- Fe3O4 (space group P4_2/mbc), (100) surface, from the bulk band edges: ML-HSE06 hybrid DFT ionization energy 5.55 eV
- Zn2MoO5 (space group C2/c), (42-1) surface, from the bulk band edges: ML-HSE06 hybrid DFT ionization energy 8.08 eV
- Li2CN2 (space group C2/m), (001) surface, from the bulk band edges: ML-HSE06 hybrid DFT ionization energy 5.33 eV
- Ba2RaLa6O12 (space group P-1), (011) surface, from the bulk band edges: ML-HSE06 hybrid DFT ionization energy 4.82 eV